# A fitted model's guesses for known or invented materials (not first-principles results)

Formula; Space group; Case; Theory; Remark; Result
a-ZrO2–crystalline W3Zr interface; -; -; ML-r2SCAN meta-GGA; a learned potential made the glass; unrelaxed work of separation 3.8 J m-2
SiHo2S4; Pnma; -; ML-r2SCAN meta-GGA; -; modulus of rigidity 24 GPa
Pd21Zn20Ti4Mg3; Im-3; -; ML-r2SCAN meta-GGA; -; room-temperature resistivity 37 uOhm cm
Ni3Se2; I4/mmm; -; ML-r2SCAN meta-GGA; -; predicted bandgap energy 0.0 eV
Bi2Ca2O2S3; C2/m; -; ML-r²SCAN+rVV10; -; B_0 54 GPa
Mg3Rh3As; R-3m; (0001) surface; ML-r2SCAN meta-GGA; -; vacuum work function 3.9 eV
SnRhWHf; F-43m; pair of Rh_W and W_Rh antisite defects, charge: 0; ML-r2SCAN meta-GGA; -; close anti-site pair energy -0.1 eV
amorphous In2O3-SnO2-Al2O3 (19.8 mol% SnO2 and 5.4 mol% Al2O3, balance In2O3); -; -; ML-r²SCAN+rVV10; a learned potential made the glass; Young's modulus (Y) 112 GPa